Estimated by a model fitted to DFT

| compound | theory | remark | result |
|---|---|---|---|
| P63/mmc Cr2AlC(0001) on P63/mcm Y5Ge3(10-10) | ML-r²SCAN+rVV10 | - | work of separation per unit area 3.57 J/m² |
| V(110) bonded to ilmenite-type ZnTiO<sub>3</sub>(0001) | ML-r²SCAN+rVV10 | this method failed a lab check: a work of adhesion's change between two substrates | interface separation energy 2.13 J/m² |